Machine-learning estimates, not calculations

According to ML-estimated r²SCAN+rVV10, Pm-3m AuZn(100) on Pna21 CdP2(010) (remark: this method failed a lab check: work of separation) has an interfacial work of separation of 1.32 J m-2.
According to ML-estimated r²SCAN+rVV10, RbI(100) on LiBr(100) has an interfacial work of separation of 0.18 J m-2.
At the ML-estimated r²SCAN+rVV10 level, P-3m1 PtSe2(0001) on Fddd Ag2SO4(001) (remark: this method failed a lab check: work of separation) shows an interfacial work of separation of 0.42 J m-2.
At the ML-estimated r²SCAN+rVV10 level, I4/m Nb5Te4(100) on Pm-3m SrTl(100) shows an interfacial work of separation of 0.87 J m-2.
According to ML-estimated r²SCAN+rVV10, P63/mmc PtSb(10-10) on I4/mcm W2B(001) has an interfacial work of separation of 3.37 J m-2.
According to ML-estimated r²SCAN+rVV10, Sb₂Te₃(0001) on Tm₂O₂S(0001) has an interfacial work of separation of 0.31 J m-2.
At the ML-estimated r²SCAN+rVV10 level, F-43m ZnTe(100) on R-3m CuFeO2(01-12) shows an interfacial work of separation of 0.74 J m-2.
At the ML-estimated r²SCAN+rVV10 level, Al(111) on SrS₂(100) (remark: this method failed a lab check: work of separation) shows an interfacial work of separation of 1.19 J m-2.
At the ML-estimated r²SCAN+rVV10 level, CaS(100) on ZnGa₂Se₄(100) shows an interfacial work of separation of 0.26 J m-2.
According to ML-estimated r²SCAN+rVV10, Cmmm BiTi8O7(010) on Im-3m W(111) has an interfacial work of separation of 2.69 J m-2.
According to ML-estimated r²SCAN+rVV10, I4/m Nb5Te4(110) on P6/mmm YB2(11-20) has an interfacial work of separation of 1.56 J m-2.
According to ML-estimated r²SCAN+rVV10, TiAl(110) on KCl(100) (remark: this method failed a lab check: work of separation) has an interfacial work of separation of 0.28 J m-2.
According to ML-estimated r²SCAN+rVV10, LuMg(110) on YPtSb(110) (remark: this method failed a lab check: work of separation) has an interfacial work of separation of 2.36 J m-2.
According to ML-estimated r²SCAN+rVV10, Sn(100) on Dy₂O₂Te(101) (remark: this method failed a lab check: work of separation) has an interfacial work of separation of 0.77 J m-2.
According to ML-estimated r²SCAN+rVV10, Pmmn Cu3Al(100) on Pnma PdSi(101) has an interfacial work of separation of 2.64 J m-2.
At the ML-estimated r²SCAN+rVV10 level, LaGa₂(101̄2) on RuSe₂(100) (remark: this method failed a lab check: work of separation) shows an interfacial work of separation of 1.9 J m-2.
According to ML-estimated r²SCAN+rVV10, Ag₄SiO₄(111) on NaAlF₄(010) has an interfacial work of separation of 0.48 J m-2.
At the ML-estimated r²SCAN+rVV10 level, P63/mmc AlTi4N3(0001) on P63/mmc Ti2InN(0001) shows an interfacial work of separation of 5.16 J m-2.
At the ML-estimated r²SCAN+rVV10 level, ZrAl₃(001) on NaF(100) (remark: this method failed a lab check: work of separation) shows an interfacial work of separation of 0.36 J m-2.
At the ML-estimated r²SCAN+rVV10 level, I4/mcm Ba3SiO5(110) on P3121 GeO2(10-10) shows an interfacial work of separation of 3.32 J m-2.
At the ML-estimated r²SCAN+rVV10 level, P4/mmm PdHg(101) on P6/mmm NbB2(10-11) shows an interfacial work of separation of 2.17 J m-2.
At the ML-estimated r²SCAN+rVV10 level, DyH₂(111) on Zr₃AlN(010) shows an interfacial work of separation of 1.96 J m-2.
At the ML-estimated r²SCAN+rVV10 level, rhombohedral InSe(0001) on TlI(111) shows an interfacial work of separation of 0.22 J m-2.
At the ML-estimated r²SCAN+rVV10 level, CuInO₂(112̄0) on AlGaN₂(010) [wurtzite (10-10)] shows an interfacial work of separation of 1.44 J m-2.